Formula, Symmetry, Case, Method, Remark, (0/−) CTL above the VBM [eV]
AlN, P63mc, zirconium-on-aluminum substitution, ML-r²SCAN with HSE06 band edges, further charges may be stable, 5.29